Surrogate-model predictions

| Formula | Space group | System | Theory | Remark | Result |
|---|---|---|---|---|---|
| zinc-blende gallium antimonide | - | Te(Sb)–I(Sb) pair | ML-HSE06 | shallow levels aren't counted | transition level above valence band (+3/+1) 0.35 eV |
| wurtzite aluminum nitride | P6₃mc, hexagonal | In(Al)–B(Al) pair | estimated HSE06 | - | binding energy (positive if they attract) (B_Al(0) + In_Al(0) → B_Al–In_Al(0)) 0.18 eV |
| zinc-blende gallium(III) arsenide | F-43m, cubic | Coᵢ–Vac(Ga) pair | estimated HSE06 | - | binding energy (positive if they attract) (Fermi level at the valence band's top) 0.69 eV |
| α-aluminum oxide | - | Clᵢ–Nb(Al) pair | ML-predicted HSE06 | - | binding energy (positive if they attract) (Nb_Al(+1) + Cl_i(0) → Nb_Al–Cl_i(+1)) 1.51 eV |
| monoclinic ordered Hf₀.₅Zr₀.₅O₂ | Pc, monoclinic | Kᵢ–Al(Zr) pair, ordered arrangement of the alloy atoms | surrogate HSE06 | - | binding energy (positive if they attract) (Al_Zr(-1) + K_i(-1) → Al_Zr–K_i(-2)) 0.36 eV |
| orthorhombic disilicon dinitride oxide | Cmc2₁, orthorhombic | Se(N)–Mo(Si) pair | ML-predicted HSE06 | shallow levels aren't counted | transition level above valence band (+3/+2) 0.69 eV |
| monoclinic zirconium dioxide | P2₁/c, monoclinic | Ca(Zr)–B(Zr) pair | ML-HSE06 | - | binding energy (positive if they attract) (between neutral defects) 1.45 eV |
| bixbyite indium(III) oxide | - | N(O)–As(In) pair | ML-predicted HSE06 | - | binding energy (positive if they attract) (between neutral defects) 1.85 eV |
| zinc-blende InP | F-43m | Ga on In's site next to Sn on In's site | estimated HSE06 | - | binding energy (positive if they attract) (Ga_In(0) + Sn_In(+1) → Ga_In–Sn_In(+1)) 0 eV |
| α-quartz silicon dioxide | P3₂21, trigonal | Nb diffusing interstitially, +3 charge state | ML-predicted HSE06 | - | migration barrier 0.74 eV |
| hexagonal boron nitride | - | Zr(B)–Al(B) pair | ML-estimated HSE06 | shallow levels aren't counted | transition level above valence band (-1/-2) 5.45 eV |
| orthorhombic hafnia | Pca2₁, orthorhombic | Cuᵢ–Zr(Hf) pair | ML-HSE06 | - | binding energy (positive if they attract) (Zr_Hf(0) + Cu_i(+2) → Zr_Hf–Cu_i(+2)) 0.03 eV |
| diamond cubic silicon | - | Ge(Si)–Ag(Si) pair | estimated HSE06 | - | binding energy (positive if they attract) (Ag_Si(0) + Ge_Si(0) → Ag_Si–Ge_Si(0)) 0.11 eV |
| monoclinic gallium(III) oxide | - | W(Ga)–C(O) pair | ML-predicted HSE06 | - | binding energy (positive if they attract) (C_O(0) + W_Ga(+1) → C_O–W_Ga(+1)) 1.15 eV |
| zircon-type ZrSiO₄ | - | Zn(Si)–Ti(Si) pair | ML-estimated HSE06 | - | binding energy (positive if they attract) (Ti_Si(0) + Zn_Si(-1) → Ti_Si–Zn_Si(-1)) 0.19 eV |
| YOF | R-3m | vanadium migration by the interstitial mechanism, rhombohedral, charge 0 | ML-estimated r2SCAN | - | migration barrier 1.9 eV |
| wurtzite GaN | P63mc | Cu on Ga's site next to In on Ga's site | estimated HSE06 | shallow levels aren't counted | transition level above valence band (-1/-2) 1.77 eV |
| rock-salt magnesia | Fm-3m, cubic | Co diffusing interstitially, +2 charge state | estimated r2SCAN | - | migration barrier 0.58 eV |
| 4H-silicon carbide | P6₃mc, hexagonal | I(Si)–As(C) pair | ML-HSE06 | - | binding energy (positive if they attract) (As_C(+1) + I_Si(-2) → As_C–I_Si(-1)) 1.39 eV |
| cubic copper(I) oxide | Pn-3m, cubic | N(O)–F(O) pair | surrogate HSE06 | - | binding energy (positive if they attract) (Fermi level at the conduction band's bottom) -0.38 eV |
| rutile TiO2 | P42/mnm | Al on Ti's site next to Mo on Ti's site | surrogate HSE06 | shallow levels aren't counted | transition level above valence band (+3/+1) 0.25 eV |
| zinc-blende aluminum arsenide | F-43m, cubic | Vac(As)-mediated I(As) diffusion, -1 charge state | ML-r2SCAN | - | migration barrier 3.09 eV |
| rhombohedral LAO | - | Cuᵢ–I(O) pair | surrogate HSE06 | - | binding energy (positive if they attract) (between neutral defects) 1.29 eV |
| monoclinic IGZO | P2/m, monoclinic | Hᵢ–Ga(Zn) pair, ordered arrangement of the alloy atoms | ML-estimated HSE06 | - | binding energy (positive if they attract) (Ga_Zn(+1) + H_i(+1) → Ga_Zn–H_i(+2)) -0.49 eV |